Machine-learning estimates, not calculations

Crystal	Symmetry	Case	Theory	Remark	Result
HfZrO4	Pc	Te_O substitutional defect with the O_i defect as its nearest neighbour, an ordered alloy	surrogate HSE06	shallow levels aren't counted	transition level below conduction band (+4/+2) 4.06 eV
hexagonal La2O3	-	Ag at a site normally held by La as a nearest neighbour of one O atom in an interstitial position	ML-estimated HSE06	shallow levels aren't counted	transition level below conduction band (0/-2) 3.89 eV
bixbyite Y2O3	-	first-neighbour pair formed by F substituting for O and interstitial Li	estimated HSE06	shallow levels aren't counted	energy of the 0/-1 transition below the conduction band bottom 0.05 eV
2H-MoS2	P63/mmc	Nb on Mo's site next to P on Mo's site	surrogate HSE06	shallow levels aren't counted	depth of the -1/-2 level below the CBM 0.74 eV
rutile SnO2	-	1NN complex of the Be_Sn substitutional defect with As substituting for Sn	estimated HSE06	shallow levels aren't counted	CBM-referenced depth of ε(+2/+1) 2.55 eV
θ-Al2O3	C2/m	Ga on Al's site next to Ti on Al's site	ML-estimated HSE06	shallow levels aren't counted	transition level below conduction band (+1/0) 2.91 eV
β-Ga2O3	-	extra, interstitial Mn atom beside B on the Ga site	surrogate HSE06	shallow levels aren't counted	+2/+1 level below the conduction band minimum 1.51 eV
β-Si3N4	-	first-neighbour pair formed by a single Na atom replacing Si and one C atom in place of a host Si atom	ML-HSE06	shallow levels aren't counted	0/-1 transition level relative to the CBM (downward) 4.46 eV
monoclinic HfO2	-	In_Hf substitutional defect immediately neighbouring As occupying one O site	ML-HSE06	shallow levels aren't counted	CBM-referenced depth of ε(+6/+4) 4.67 eV
hexagonal BN	-	Fe on the B site next to an extra, interstitial Cl atom	surrogate HSE06	shallow levels aren't counted	E_C − ε(+1/0) 3.85 eV
alpha-quartz SiO2	-	nearest-neighbor pair of copper on the silicon site and substitutional carbon on the oxygen sublattice	surrogate HSE06	shallow levels aren't counted	transition level below conduction band (+1/-1) 4.34 eV
monoclinic ZrO2	-	complex of strontium in place of one zirconium atom and a nickel interstitial	estimated HSE06	shallow levels aren't counted	energy of the 0/-1 transition below the conduction band bottom 2.55 eV
fluorite CeO2	-	La-on-Ce substitution immediately neighbouring a single Si atom replacing Ce	ML-HSE06	shallow levels aren't counted	E_C − ε(+1/0) 2.72 eV
rhombohedral LaAlO3	-	1NN complex of Ba at a site normally held by La with one Ge atom in place of a host La atom	ML-HSE06	shallow levels aren't counted	depth of the -2/-4 level below the CBM 0.22 eV
bulk 2H-WS2	-	I occupying one S site with one K atom in place of a host W atom as its nearest neighbour	surrogate HSE06	shallow levels aren't counted	distance of the -1/-2 level below the conduction band 0.79 eV
cubic Sc2O3	Ia-3	C at a Sc site next to Ca on the Sc site	estimated HSE06	shallow levels aren't counted	transition level below conduction band (-2/-4) 0.65 eV